LuB2 on 6H-SiC(000-1) | ML-r2SCAN with HSE06 band edges (remark: this method failed a lab check) | n-type Schottky barrier height: 0.88 eV
GaSb/In0.25Al0.75As0.1875Sb0.8125 on InP(001) | ML-HSE06 with spin–orbit coupling (remark: this method failed a lab check) | valence-band edge of GaSb above that of In0.25Al0.75As0.1875Sb0.8125: 0.41 eV
monoclinic TbS2 (010) surface [P2_1/c] | ML-r2SCAN+rVV10 | surface energy: 0.90 J m-2
interface between Li(110) and fluorite-structured CeO2(111) | ML-r2SCAN+rVV10 (remark: this method failed a lab check) | work of separation W_sep: 1.93 J m-2